Machine-learning estimates, not calculations

Task: estimate the estimated r²SCAN+rVV10 result for SrPd5(0001)/Pt(100).
Answer: ideal work of separation (W_sep) 3.9 J m⁻²

Task: estimate the estimated r²SCAN+rVV10 result for Pnma Ru2Si(001) on Cmcm YGe3(001).
Answer: ideal work of separation (W_sep) 3.1 J m⁻²